Within ML-r2SCAN+rVV10, Tl(0001) on MgO(001) (rock salt structure) (remark: this method failed a lab check) is found to have a work of separation of 0.4 J/m².

Ir(001) on a caesium chloride-type RuSi(110) substrate was studied in ML-r2SCAN+rVV10 (remark: this method failed a lab check), where its work of separation equals 5.1 J/m².

Within ML-r2SCAN+rVV10, Au(111) on an Al-terminated 211 MAX-type Nb₂AlC(0001) substrate (remark: this method failed a lab check) is found to have a work of separation of 3.3 J/m².

Within ML-r2SCAN+rVV10, Rh(111) on LaScO3(001) (orthorhombic perovskite structure) (remark: this method failed a lab check) is found to have a work of separation of 1.7 J/m².

Within ML-r2SCAN+rVV10, Pt(001) on a fluorite-type BaF₂(111) substrate (remark: this method failed a lab check) is found to have a work of separation of 0.6 J/m².

Within ML-r2SCAN+rVV10, NiAl(110) on a zabuyelite-type Li₂CO₃(001) substrate (remark: this method failed a lab check) is found to have a work of separation of 0.4 J/m².

Cu(001) on a Sn-terminated orthorhombic perovskite-type SrSnO₃(010) substrate was studied in ML-r2SCAN+rVV10 (remark: this method failed a lab check), where its work of separation equals 1.7 J/m².

Sn(100) on MoSi-ended Mo5Si3(110) (W5Si3 structure) was studied in ML-r2SCAN+rVV10 (remark: this method failed a lab check), where its work of separation equals 2.4 J/m².

Cd(0001) on NaF(001) (rock salt structure) was studied in ML-r2SCAN+rVV10 (remark: this method failed a lab check), where its work of separation equals 0.3 J/m².

CuZn(110) on N-ended Ta2N(0001) (ε-Fe2N structure) was studied in ML-r2SCAN+rVV10 (remark: this method failed a lab check), where its work of separation equals 1.7 J/m².

Within ML-r2SCAN+rVV10, Pb(111) on a C(0001) (graphite type) substrate (remark: this method failed a lab check) is found to have a work of separation of 0.4 J/m².

Within ML-r2SCAN+rVV10, Rh(001) on a rock salt-type HfN(110) substrate (remark: this method failed a lab check) is found to have a work of separation of 4.7 J/m².

Within ML-r2SCAN+rVV10, TiN(001) on a fluorite-type CeO₂(110) substrate (remark: this method failed a lab check) is found to have a work of separation of 1.9 J/m².

Cd(0001) on a sinoite-type Si₂N₂O(010) substrate was studied in ML-r2SCAN+rVV10 (remark: this method failed a lab check), where its work of separation equals 1.0 J/m².

Within ML-r2SCAN+rVV10, Os(0001) on SrMoO4(112) (scheelite structure) (remark: this method failed a lab check) is found to have a work of separation of 0.9 J/m².

Mo(110) on a rock salt-type KCl(001) substrate was studied in ML-r2SCAN+rVV10 (remark: this method failed a lab check), where its work of separation equals 0.4 J/m².

Within ML-r2SCAN+rVV10, NiAl(110) on V-ended SrVO3(001) (cubic perovskite structure) (remark: this method failed a lab check) is found to have a work of separation of 1.6 J/m².

Within ML-r2SCAN+rVV10, NiAl(110) on a Sr-terminated cubic perovskite-type SrVO₃(001) substrate (remark: this method failed a lab check) is found to have a work of separation of 1.1 J/m².

Within ML-r2SCAN+rVV10, Fe(110) on a Mo-terminated CuAl2-type Mo₂B(001) substrate (remark: this method failed a lab check) is found to have a work of separation of 5.2 J/m².

Ga(010) on a scheelite-type LiYF₄(101) substrate was studied in ML-r2SCAN+rVV10 (remark: this method failed a lab check), where its work of separation equals 0.3 J/m².

Within ML-r2SCAN+rVV10, Pt(001) on W2C(101) (ζ-Fe2N structure) (remark: this method failed a lab check) is found to have a work of separation of 4.7 J/m².

Ga(010) on a molybdite-type MoO₃(100) substrate was studied in ML-r2SCAN+rVV10 (remark: this method failed a lab check), where its work of separation equals 1.0 J/m².

Ti(0001) on a thortveitite-type Y₂Si₂O₇(110) substrate was studied in ML-r2SCAN+rVV10 (remark: this method failed a lab check), where its work of separation equals 1.8 J/m².

Within ML-r2SCAN+rVV10, Pd(001) on a Nb-terminated aluminium diboride-type NbB₂(0001) substrate (remark: this method failed a lab check) is found to have a work of separation of 5.6 J/m².